Please note that all values here are machine-learned estimates of the indicated method's results, not actual calculations or measurements. Some random noise has been added.

What does ML-r2SCAN meta-GGA give for the segregation energy (dopant energy at the best interface site minus that inside the semiconductor) of the Pb/SiGe (110) heterointerface hosting the H_i defect (remark: an idealized interface)? -1.1 eV.
Method: ML-r2SCAN meta-GGA; property: best-site segregation energy; structure: an extra Pd atom between lattice sites sitting between the W film and the Ge (110) surface (remark: an idealized interface); value: -2.3 eV.
According to ML-HSE06 hybrid DFT, the pair binding energy for neutral defects (positive = bound) for Te on O's site next to interstitial Cu in Si2N2O (Cmc21) equals about -0.33 eV.
Question: For a monovacancy with two Mg substituted in its first shell in diamond cubic silicon with an interstitial Al atom attached, what is the capture energy (drop in energy on adding one neutral interstitial to the neutral cluster) in ML-HSE06 hybrid DFT? Answer: about 3.1 eV.
In ML-HSE06 hybrid DFT, the pair binding energy (neutral defects, energy released on pairing) associated with La on Ge's site next to interstitial Au in diamond-cubic Ge (Fd-3m) is 2.1 eV.
Modelling Co (0001) on PdCoO2 (01-12) (delafossite type) with 7.3 atoms/nm² of F where the two meet (remark: this method has passed no lab check, and failed one on pairs that react) with ML-r2SCAN+rVV10, one finds that the relaxed film-substrate work of separation is 0.75 J/m^2.
For H on Te's site next to Mg on Zn's site in ZnTe (F-43m), ML-HSE06 hybrid DFT gives the pairing energy for neutral pair from neutral constituents (energy released on pairing) as 0.4 eV.
Within the ML-r2SCAN meta-GGA approximation, the relaxed work of adhesion for W (110) on PtCoO2 (11-20) (delafossite type) with 1.0e15 atoms/cm² of C where the two meet (remark: not checked against measurements) takes the value 1.7 J/m^2.
When the Ti (0001)-on-WC-terminated W2C (110) (ζ-Fe2N type) interface carrying 7.5 atoms/nm² of C (remark: this method has passed no lab check, and failed one on pairs that react) is treated with ML-r2SCAN+rVV10, the work of adhesion (energy per area to part the interface into relaxed surfaces, leaving the impurity where the energy is lower) is 7.0 J/m^2.
Note on a single O adatom in the first coordination shell of Re occupying one W site in 1L WSe2: pair binding strength (energy by which the neutral pair lies below its separate neutral constituents) with ML-HSE06 hybrid DFT is 0.7 eV.
Checked the ML-r2SCAN meta-GGA segregation energy (best interface site versus semiconductor bulk, negative values favour pile-up) for an interstitial Al atom at the interface that SiGe (001) forms with YGe (CrB type) (remark: an idealized interface) and got -2.30 eV.
The binding energy Eb (energy released on pairing) for neutral pair from neutral constituents for Nb on Ge's site next to interstitial Hf in diamond-cubic Ge (Fd-3m), according to ML-HSE06 hybrid DFT, is 1.6 eV.
Within ML-HSE06 hybrid DFT, the attachment energy (one extra neutral interstitial joining a neutral cluster, positive if bound) for the Nb_i defect bound to a monovacancy with one Ga substituted in its first shell in elemental silicon-I comes to 2.70 eV.
Our ML-HSE06 hybrid DFT estimate of the total binding energy (energy released on assembling the neutral cluster from isolated neutral defects) for the vacancy-dopant cluster Bi2V in diamond cubic Si (Fd-3m) is 3.69 eV.
When an extra Zr atom between lattice sites where Mo meets Si (111) (remark: an idealized interface) is treated with ML-r2SCAN meta-GGA, the segregation energy (negative when the best interface site is more stable than a site inside the semiconductor) is -2.7 eV.
